Estimates, from a fitted model

The ML-estimated bandgap of Sc0.9Gd0.1O0.7H1.6 is 3.45 eV (room temperature).

The ML-estimated bandgap of BeLa2Se4 is 2.14 eV (room temperature).

The ML-estimated bandgap of Cd2O8Te3 is 3.24 eV (room temperature).

The ML-estimated bandgap of Al(ScO2)3 is 6.18 eV (room temperature).

The ML-estimated bandgap of Si2As2Te2Se3 is 1.28 eV (room temperature).

The ML-estimated bandgap of SrIr4In2Si4 is 0.25 eV (room temperature).

The ML-estimated bandgap of TlLiSO4 is 5.11 eV (room temperature).

The ML-estimated bandgap of Sc2Se3 (scandium sesquiselenide) is 1.47 eV (room temperature).

The ML-estimated bandgap of RbFeSi2O6 is 3.77 eV (room temperature).

The ML-estimated bandgap of Cs2Hg3Sn2Se7.97S0.03 is 1.86 eV (room temperature).